| Crystal | Symmetry | System | Method | Remark | Result |
|---|---|---|---|---|---|
| nickel molybdenum oxide Ni2MoO6 | P321, trigonal | neutral Ni vacancy (V_Ni), Ni-rich | ML-r2SCAN+U | - | formation energy 4.46 eV |
| amorphous Si0.73La0.15Y0.12O1.356N0.339 | - | - | ML-r2SCAN | a learned potential made the glass | formation energy -2.73 eV/atom |
| Ti3PdZn2 intermetallic | Pmmm, orthorhombic | (010) slab | an ML model of the study of adsorption in HSE06 (starting from r2SCAN's structures) | - | adsorption energy of S by HSE06 -3.26 eV |
| Na2SbNbO6 | R3, rhombohedral | - | ML-r2SCAN | - | mean linear thermal expansion at 300 K 13.1 ppm/K |
| Cd(0001) bonded to MgAl2O4(001) | - | - | ML-r2SCAN+rVV10 | this method failed a lab check | work of separation 0.47 J/m² |
| InSe(0001) (P63/mmc) on a tetragonal ZrO2(101) substrate | - | - | ML-r2SCAN+rVV10 with HSE06 band edges | - | valence offset (film less substrate) 2.37 eV |
| SrScPt2 intermetallic | P4/mmm, tetragonal | - | ML-r2SCAN | - | predicted band gap 0.00 eV |
| SnGeS4 | I-4, tetragonal | - | ML-HSEsol | without LO-TO splitting | highest zone-center phonon frequency 414 cm-1 |
| Ta3GaGe4Os4 | Imm2 | - | ML-r2SCAN | - | bulk modulus 217 GPa |
| interface of In0.75Al0.25As0.9375Sb0.0625 with GaSb on InP(110) | - | - | ML-HSE06 with spin–orbit coupling | this method failed a lab check | electron barrier from the first layer into the second 0.51 eV |
| Cu(111) on Al2SiO5(001) (andalusite structure) | - | - | ML-r2SCAN+rVV10 with HSE06 band edges | - | electron barrier 3.66 eV |
| amorphous 83.7SiO2·11.6Al2O3·4.7P2O5 | - | - | ML-r2SCAN+rVV10 | a learned potential made the glass | density 2.30 g/cm³ |
| Ti3Sb on a CdZnTe2(001) substrate | - | - | ML-r2SCAN with HSE06 band edges | this method failed a lab check | electron barrier 0.69 eV |
| Bi3GaS6 | Cmc21 | - | ML-r2SCAN+rVV10 | - | mean electron effective mass 0.53 m_e |
| Cu2ZnGeSe2S2 | Fmm2, orthorhombic | - | ML-r2SCAN | without LO-TO splitting | highest zone-center phonon frequency 342 cm-1 |
| ZrC on a Si(001) substrate | - | - | ML-r2SCAN with HSE06 band edges | this method failed a lab check | electron barrier 0.34 eV |